A fitted model's guesses.

At the ML-r²SCAN+rVV10 with HSE06 band edges level, half-Heusler NdPdBi(110) on a cubic RuSi(100) substrate (remark: 4f levels left out) shows a valence band offset E<sub>v</sub>(NdPdBi) − E<sub>v</sub>(RuSi) of 0.31 eV.

At the ML-r²SCAN+rVV10 with HSE06 band edges level, monoclinic V<sub>2</sub>O<sub>5</sub>(001) on a rhombohedral IrF<sub>3</sub>(0001) substrate shows a valence band offset E<sub>v</sub>(V<sub>2</sub>O<sub>5</sub>) − E<sub>v</sub>(IrF<sub>3</sub>) of -1.54 eV.